Surrogate-model predictions (not simulated directly).

ML-r2SCAN+rVV10 run on K3Na5Cl8 in R-3m finished: m_dh* = 6.2 m_e
ML-DFT (r2SCAN) run on Ni6GaGe in P4/mmm finished: reflectance at a wavelength of 650 nm = 70.8 %
ML-r2SCAN+rVV10 shifted to the HSE06 gap run on Ca4H2C2BrO3F9 in P-1 finished: V-number = 56.6
ML-r2SCAN+rVV10 run on Ho2GaAlSiS4 in P-3m1 (remark: 4f moments left out) finished: magnetic moment per atom = 0.000 μB per atom